# Approximate values from a learned model for materials that may not exist (not first-principles results)

When amorphous Sb80La13Y7 oxynitride with 19% N is calculated with ML-r²SCAN (remark: a learned potential made the glass), the predicted gap with tail states is 2.32 eV.

We ran ML-r²SCAN+D3 on glassy Al–Ge–Se (57 at.% Al, 5 at.% Ge and 38 at.% Se) (remark: a learned potential made the glass) and found that its predicted gap without tail states is 2.12 eV.

When amorphous Mg47Si46La4Ta3 oxide is calculated with ML-HSE06 (remark: a learned potential made the glass), the predicted gap with tail states is 5.46 eV.

When glassy lanthanum silicon tantalum yttrium oxide (Si/(La+Si+Ta+Y) = 0.2, Ta/(La+Si+Ta+Y) = 0.12, Y/(La+Si+Ta+Y) = 0.07) is calculated with ML-r²SCAN (remark: a learned potential made the glass), the predicted gap with tail states is 4.20 eV.

When glassy Si–Sb–Se (10 at.% Si, 16 at.% Sb and 74 at.% Se) is calculated with ML-HSE06 (remark: a learned potential made the glass), the predicted gap without tail states is 1.90 eV.

When amorphous Al49As30Y21 oxide is calculated with ML-HSE06 (remark: a learned potential made the glass), the predicted gap with tail states is 5.02 eV.

When glassy TiSiON (21.8 at.% Ti, 14.5 at.% Si, 45.9 at.% O and 17.8 at.% N) is calculated with ML-r²SCAN (remark: a learned potential made the glass), the predicted gap with tail states is 1.99 eV.

We ran ML-HSE06 on amorphous As8Sb14S78 (remark: a learned potential made the glass) and found that its predicted gap without tail states is 2.29 eV.

When glassy aluminum yttrium tantalum gallium oxide (Y/(Al+Y+Ta+Ga) = 0.35, Ta/(Al+Y+Ta+Ga) = 0.12, Ga/(Al+Y+Ta+Ga) = 0.06) is calculated with ML-HSE06 (remark: a learned potential made the glass), the predicted gap with tail states is 5.19 eV.

When glassy gallium lanthanum magnesium oxide (La/(Ga+La+Mg) = 0.19, Mg/(Ga+La+Mg) = 0.04) is calculated with ML-HSE06 (remark: a learned potential made the glass), the predicted gap with tail states is 4.46 eV.

We ran ML-HSE06 on amorphous Si49Mg36Al15 oxide (remark: a learned potential made the glass) and found that its predicted gap with tail states is 5.42 eV.

We ran ML-HSE06 on glassy aluminum strontium silicon oxide (Sr/(Al+Sr+Si) = 0.27, Si/(Al+Sr+Si) = 0.13) (remark: a learned potential made the glass) and found that its predicted gap with tail states is 5.10 eV.

We ran ML-r²SCAN+D3 on glassy Se–S (31 at.% Se and 69 at.% S) (remark: a learned potential made the glass) and found that its predicted gap without tail states is 2.22 eV.

We ran ML-HSE06 on glassy As–Sb–Te–Se (12 at.% As, 16 at.% Sb, 61 at.% Te and 11 at.% Se) (remark: a learned potential made the glass) and found that its predicted gap without tail states is 1.24 eV.

When glassy SiTaAlON (30.8 at.% Si, 3.7 at.% Ta, 2.2 at.% Al, 41.8 at.% O and 21.5 at.% N) is calculated with ML-r²SCAN (remark: a learned potential made the glass), the predicted gap with tail states is 2.56 eV.

When glassy Ge–Si–Se–S (11 at.% Ge, 20 at.% Si, 43 at.% Se and 26 at.% S) is calculated with ML-HSE06 (remark: a learned potential made the glass), the predicted gap without tail states is 2.83 eV.